## BaAgHg (space group P-6m2)
ML-r²SCAN results
estimated band-gap energy: 0.00 eV

## Ba5Ag2AuO (barium silver gold oxide) (space group Cmc21), neutral gold-site vacancy, Au-rich
ML-r2SCAN+U results
E_f: 1.64 eV

## Ag2CaGeTe4 (space group I-42m), gallium-for-germanium substitution
ML-HSE06 results
remark: further charges may be stable
transition level ε(-/0) measured from the VBM: 0.05 eV

## BeGa2S4 (beryllium gallium sulfide) (space group I-42m)
ML-PBEsol results
E_form: -0.82 eV/atom